Crystal, Symmetry, Functional, Remark, Highest zone-center phonon frequency [cm-1]
CoSbZr, F4̄3m, ML-r²SCAN, without LO-TO splitting, 233
Sc3Al3Zn4Cd2S15, P-1, ML-r²SCAN, without LO-TO splitting, 480
CrNbO₆Zr, P4₂nm, ML-r²SCAN+U, without LO-TO splitting, 816
As₂CdO₆Te, Cmcm, ML-r²SCAN, without LO-TO splitting, 861